formula	space group	method	predicted band gap E_g [eV]
orthorhombic CsCuSe₄	#19	ML-GW (G0W0@r2SCAN)	1.87
RbNpCl6	R-3m	ML-DFT-HSE06	2.43
orthorhombic Li₂N₂Si	#72	ML-DFT-HSE06	4.88
tetragonal Cu₂HfRb₂Se₄	#132	ML-DFT-HSE06	2.75
trigonal KS₈Sb₃	#164	ML-DFT-HSE06	1.66
tetragonal CaS₂Zn	#122	ML-HSEsol	3.72
Sc3AsO6	P3	ML-DFT-HSE06	4.03
triclinic C₁₈H₂₄CuN₁₂O₁₀Co₂	#2	ML-DFT-HSE06	3.75